Estimates for ideal, clean interfaces

- Fd-3m ZrMo2 (110) covered by Fm-3m TiC (100): ML-r2SCAN+rVV10 ideal work of separation 3.6 J/m2
- I-42d ZnSiAs2 (110) covered by Cmcm SrSn (111): ML-r2SCAN+rVV10 (remark: this method failed a lab check: work of separation) ideal work of separation 1.23 J/m2
- F-43m AlSb (100) covered by P-6m2 LiPd (10-10): ML-r2SCAN+rVV10 (remark: this method failed a lab check: work of separation) ideal work of separation 2.14 J/m2
- P4/mmm MnAl (001) covered by Pnma PtSi (101): ML-r2SCAN+rVV10 ideal work of separation 3.4 J/m2
- Im-3m Cr (110) covered by Pm-3m LaZn (110): ML-r2SCAN+rVV10 ideal work of separation 2.74 J/m2
- Fd-3m C (110) covered by P6/mmm AlB2 (10-11): ML-r2SCAN+rVV10 (remark: this method failed a lab check: work of separation) ideal work of separation 4.04 J/m2
- R-3m Bi4Se3(0001) on P-3m1 Nd2O3(01-11): ML-r2SCAN+rVV10 (remark: this method failed a lab check: work of separation) ideal work of separation 0.51 J/m2
- I4/mcm SrS2 (100) covered by P6/mmm ThNi2 (10-10): ML-r2SCAN+rVV10 (remark: this method failed a lab check: work of separation) ideal work of separation 3.06 J/m2
- I-42d AgGaS2 (101) covered by Cmce CoGe2 (110): ML-r2SCAN+rVV10 (remark: this method failed a lab check: work of separation) ideal work of separation 1.56 J/m2
- Fd-3m LaPt2 (110) covered by P63/mmc Ta4AlC3 (0001): ML-r2SCAN+rVV10 ideal work of separation 3.92 J/m2
- P63/mmc Ti2AlC (0001) covered by Fm-3m PrH2 (110): ML-r2SCAN+rVV10 ideal work of separation 2.28 J/m2
- Fm-3m KF (100) covered by I-4 ZnGa2Se4 (001): ML-r2SCAN+rVV10 ideal work of separation 0.63 J/m2
- P6/mmm YSi2 (10-11) covered by P6/mmm SrPd5 (11-21): ML-r2SCAN+rVV10 ideal work of separation 3.12 J/m2
- Pnma Ir3Si4 (100) covered by Fm-3m YP (100): ML-r2SCAN+rVV10 ideal work of separation 1.54 J/m2
- FeB-type ZrSi (111)/Al (111) interface: ML-r2SCAN+rVV10 (remark: this method has passed no lab check, and failed one on pairs that react) ideal work of separation 2.21 J/m2
- P213 PdGa(111) on P4/mmm CuAu(110): ML-r2SCAN+rVV10 ideal work of separation 2.7 J/m2